Rough figures, taken from calculations and perturbed at random.

Based on approximate dielectric-dependent hybrid with spin–orbit coupling, the conduction band discontinuity ΔE_c (positive if higher in Sr0.5Pb0.5SnO3) for a BaZr0.5Sn0.5O3/Sr0.5Pb0.5SnO3 heterostructure grown on BaSnO3(001) (remark: this method failed a lab check: barrier for electrons) is estimated at about -2.56 eV.
Checked the approximate HSE06 with spin–orbit coupling conduction band discontinuity ΔE_c (positive if higher in In0.0625Al0.4375Ga0.5As0.1875P0.8125) for an Al0.875Ga0.125As0.9375P0.0625/In0.0625Al0.4375Ga0.5As0.1875P0.8125 heterostructure grown on GaAs(001) and got -0.19 eV.
Evaluating the conduction band discontinuity ΔE_c (positive if higher in AlAs) for an AlAs0.375P0.625/AlAs heterostructure grown on GaAs(001) with approximate HSE06 with spin–orbit coupling gives about 0.1 eV.
Within the approximate HSE06 with spin–orbit coupling approximation, the conduction band discontinuity ΔE_c (positive if higher in In0.6875Al0.1875Ga0.125P) for In0.4375Al0.5625As/In0.6875Al0.1875Ga0.125P on GaAs(001) takes the value about -0.26 eV.
This section concerns GaSb/In0.375Al0.625As0.4375Sb0.5625 on GaSb(001), whose conduction band discontinuity ΔE_c (positive if higher in In0.375Al0.625As0.4375Sb0.5625) in approximate HSE06 with spin–orbit coupling is about 0.1 eV.
The approximate HSE06 with spin–orbit coupling prediction for the conduction band discontinuity ΔE_c (positive if higher in In0.375Ga0.625As0.1875P0.8125) of an AlAs/In0.375Ga0.625As0.1875P0.8125 heterostructure grown on GaAs(001) is -0.09 eV.
Density functional theory with approximate HSE06 with spin–orbit coupling puts the conduction band discontinuity ΔE_c (positive if higher in In0.125Al0.875P) for GaAs0.8125P0.1875/In0.125Al0.875P on In0.125Al0.875P(001) at -0.59 eV.
Based on approximate HSE06 with spin–orbit coupling, the conduction band discontinuity ΔE_c (positive if higher in InAs0.25P0.75) for In0.875Ga0.125As0.8125P0.1875/InAs0.25P0.75 on In0.6875Ga0.3125As(001) is estimated at 0.3 eV.
Within the approximate HSE06 with spin–orbit coupling approximation, the conduction band discontinuity ΔE_c (positive if higher in Cd0.5625Mg0.4375S0.125Te0.875) for Hg0.5Cd0.3125Mg0.1875Te/Cd0.5625Mg0.4375S0.125Te0.875 on Cd0.8125Mg0.1875Te(001) takes the value 0.6 eV.
According to approximate HSE06 with spin–orbit coupling, the conduction band discontinuity ΔE_c (positive if higher in Al0.25Ga0.75Sb) for GaAs0.5Sb0.5/Al0.25Ga0.75Sb on InAs(001) equals 0.5 eV.
If approximate HSE06 with spin–orbit coupling is used for an In0.75Ga0.25P/InAs0.3125P0.6875 heterostructure grown on In0.9375Ga0.0625P(001), the resulting conduction band discontinuity ΔE_c (positive if higher in InAs0.3125P0.6875) is about -0.5 eV.
The approximate dielectric-dependent hybrid with spin–orbit coupling prediction for the conduction band discontinuity ΔE_c (positive if higher in LaScO3) of a PbSnO3/LaScO3 heterostructure grown on KTaO3(001) (remark: this method failed a lab check: barrier for electrons) is 2.72 eV.
